Properties predicted by machine learning:

Compound, Symmetry, Case, Method, Energy required to interchange two atoms on nearby lattice sites [eV]
Sn3DyTe4, Pm-3m, "Dy–Sn exchange defect, charge: 0", ML-r2SCAN+rVV10, -0.15